## amorphous AsSbS (atomic ratio As:Sb:S = 55:3:42)
ML-r2SCAN+D3 results
remark: a learned potential made the glass
predicted bandgap without tail states: 1.72 eV

## amorphous Ba–La–O (25.2 at.% Ba, 19.8 at.% La and 55 at.% O)
ML-r2SCAN+rVV10 results
remark: a learned potential made the glass
E_form: -3.19 eV per atom

## Mo2N/3C-SiC(100) contact
ML-DFT (r2SCAN) results
γ_int: 1.08 J/m2

## amorphous ZrGaSbSe (atomic ratio Zr:Ga:Sb:Se = 50:11:13:26)
ML-r2SCAN+rVV10 results
remark: a learned potential made the glass
modulus of elasticity in tension: 81 GPa

## SrGdMnFeO6 (P2_1)
ML-r2SCAN+U and HSE06 results
ε_inf: 5.74

## Hf-Fe-Bi compound Hf6FeBi2 (P-62m)
ML-DFT (r2SCAN) results
plasma frequency ωp: 2.79 eV

## amorphous Ta–Mg–O (22.7 at.% Ta, 10.2 at.% Mg and 67.1 at.% O)
ML-DFT (r2SCAN) results
remark: a learned potential made the glass
zero-frequency dielectric constant: 16.5

## Al2Ga2H3F7 (P1)
ML-DFT (r2SCAN) results
electron effective mass: 1.14 m₀

## I4/mmm Gd2BiO2(001)/P6_3mc AlN(0001)B stack, coincidence cell 2
ML-r2SCAN+rVV10 with HSE06 band edges results
remark: this method failed a lab check; 4f levels left out
n-type SBH: 1.78 eV

## I4_1/a BaMoO4(001)/P4/nmm ThOSe(001) interface
ML-r2SCAN+rVV10 results
remark: this method failed a lab check
ideal work of separation: 0.74 J/m2

## BaAlH5 (barium aluminum hydride) (P2_12_12)
ML-DFT (r2SCAN) results
electron effective mass: 0.62 m₀

## LiAgYCl5 (lithium silver yttrium chloride) (C2/c)
ML-r2SCAN+rVV10 results
hole effective mass: 4.6 m₀